Estimated by a model fitted to DFT

the Cd(10-10)/IrSi(011) interface was studied in ML-predicted r²SCAN+rVV10, where its work of separation equals 2.04 J/m².

Within ML-predicted r²SCAN+rVV10, I4/m Nb5Te4(110) on I4/mmm Hf3Te2(001) is found to have a work of separation of 0.4 J/m².

Within ML-predicted r²SCAN+rVV10, P-43m Cu3TaSe4(110) on R-3c LaAlO3(01-12) is found to have a work of separation of 1.01 J/m².

the SiTe2(0001)/Nb2Se(100) interface was studied in ML-predicted r²SCAN+rVV10, where its work of separation equals 1.44 J/m².

Within ML-predicted r²SCAN+rVV10, P6222 TaGe2(0001) on Cmcm Ca3VN3(010) (remark: this method failed a lab check: work of separation) is found to have a work of separation of 1.77 J/m².

Within ML-predicted r²SCAN+rVV10, Pm-3m AuZn(111) on Fm-3m LuS(100) is found to have a work of separation of 1.84 J/m².

Within ML-predicted r²SCAN+rVV10, the CaHBr(001)/MgBr2(0001) interface is found to have a work of separation of 0.17 J/m².

the NbTe2(20-1)/Zr5Si3(10-11) interface was studied in ML-predicted r²SCAN+rVV10, where its work of separation equals 1.89 J/m².